Calculated results with some random noise added

Q: What does approximate HSE06 give for the nearest-neighbour pair of the Ga monovacancy and a single C atom replacing As in zinc-blende GaAs (remark: C_As–v_Ga can rearrange into a lower defect; v_Ga can rearrange into a lower defect)?
A: The binding energy of the -2 complex is -0.62 eV.

Q: What does approximate r2SCAN give for Al migration by the interstitial mechanism in ZrO2 (space group P21/c) (monoclinic, charge +3)?
A: The migration barrier (within the (1 0 0) plane) is 2.7 eV.

Q: What does approximate HSE06 give for tin at a hafnium site beside sulfur at an oxygen site in monoclinic HfO2 (remark: a level of S_O–Sn_Hf may be missing)?
A: The transition level above valence band (0/-2) is 4.47 eV.

Q: What does approximate r2SCAN give for diffusing Co interstitials, q = 0 in Si2N2O (space group Cmc21) (orthorhombic, unpaired electrons: 1)?
A: The migration barrier (along [0 0 1]) is 0.64 eV.

Q: What does approximate HSE06 give for substitutional oxygen on the carbon sublattice next to interstitial nitrogen in 4H-SiC (remark: O_C–N_i(0) can rearrange into a lower defect; O_C–N_i can rearrange into a lower defect; N_i can rearrange into a lower defect)?
A: The binding energy (Fermi level at the conduction band's bottom) is 2.08 eV.

Q: What does approximate HSE06 give for the nearest-neighbour pair of the Te vacancy and the Ga_Cd substitutional defect in zinc-blende CdTe (space group F-43m)?
A: The thermodynamic charge transition level (+1/-1) from the valence band is 1.17 eV.

Task: estimate the approximate HSE06 result for a complex of substitutional F on the O site and a single La atom replacing Hf at nearest-neighbour separation in HfZrO4 (space group Pc) (an ordered alloy).
Answer: binding energy (positive if they attract) (F_O(-1) + La_Hf(-1) → F_O–La_Hf(-2)) 0.44 eV

Task: estimate the approximate HSE06 result for Ti replacing a Ga atom beside N replacing an O atom in monoclinic Ga2O3.
Answer: charge-neutral pair binding energy 0.99 eV

Q: What does approximate HSE06 give for the 1NN complex of S at a site normally held by O with Al on the Si sublattice in α-quartz SiO2 (space group P3221)?
A: The E(0/-1) − E_VBM is 2.97 eV.

Q: What does approximate HSE06 give for substitutional Ca on the Ga sublattice next to Cd replacing a Ga atom in wurtzite GaN (space group P63mc)?
A: The binding energy for all-neutral constituents is -0.06 eV.

Task: estimate the approximate HSE06 result for the Mg_C-P_C complex in C (space group Fd-3m).
Answer: neutral-state association energy 4.12 eV

Q: What does approximate HSE06 give for Mg in place of one B atom next to a vacancy on the B site in BN (space group F-43m) (remark: Mg_B–v_B can rearrange into a lower defect)?
A: The E(-1/-2) − E_VBM is 2.38 eV.

Task: estimate the approximate r2SCAN result for Ta_Au–V_Au pair in fcc Au.
Answer: long-range migration barrier (in all three dimensions) 1.77 eV

Task: estimate the approximate HSE06 result for the B_Al-V_N complex in wurtzite AlN (remark: B_Al–v_N(-3) can rearrange into a lower defect; B_Al–v_N can rearrange into a lower defect).
Answer: binding energy (positive if they attract) (B_Al(0) + v_N(-2) + e⁻ → B_Al–v_N(-3)) 0.79 eV

Task: estimate the approximate r2SCAN result for Si hopping via vacancies in Al2O3 (space group R-3c) (corundum, on Al's site, paired with a vacancy of Al, charge -2).
Answer: rate-limiting migration barrier (within the (0 0 1) plane) 2.45 eV

Q: What does approximate HSE06 give for the N_O-Si_In complex in bixbyite In2O3?
A: The binding energy of the +3 complex is 0.67 eV.

Task: estimate the approximate HSE06 result for substitutional Sb on the Si sublattice beside Pt on the Si site in diamond cubic Si.
Answer: equilibrium binding energy at the valence band's top -0.43 eV

Q: What does approximate HSE06 give for a complex of an Al_Zn substitution and a vacant O site in wurtzite ZnO?
A: The binding energy for E_F pinned at the conduction band's bottom is -0.96 eV.

Q: What does approximate HSE06 give for the nearest-neighbour configuration of Zn substituting for Sn and H at an interstitial site in cassiterite (SnO2) (remark: the host may rearrange around Zn_Sn–H_i(+1))?
A: The reaction energy gain for Zn_Sn(0) + H_i(+1) → Zn_Sn–H_i(+1) is 0.97 eV.

Task: estimate the approximate HSE06 result for a Zn_Ga substitution paired with a missing P atom in zinc-blende GaP (remark: v_P can rearrange into a lower defect).
Answer: binding energy (positive if they attract) (Zn_Ga(-1) + v_P(+3) → Zn_Ga–v_P(+2)) 1.25 eV

Task: estimate the approximate r2SCAN result for the Be_Sc-V_Sc pair in the -4 charge state in bixbyite Sc2O3 (remark: The guest and the vacancy have formal charges of one sign, so they may repel, and be kept together only by the definition).
Answer: hopping barrier for long-range diffusion (in all three dimensions) 2 eV

Q: What does approximate HSE06 give for N at an O site next to Si on the La site in hexagonal La2O3 (space group P-3m1) (remark: N_O–Si_La(+6) may not be converged; N_O–Si_La(+5) may not be converged)?
A: The +6/+5 thermodynamic level (from VBM) is 0.9 eV.